Estimates from a network trained on simulations for real and hypothetical materials (not simulated directly).

| Formula | Symmetry | Method | Integrated molar absorption coefficient of the strongest IR band [km/mol] |
|---|---|---|---|
| Ge9 K2 Na4 O27 Ti1 Zr2 | Cm, No. 8 | ML-r²SCAN | 3367 |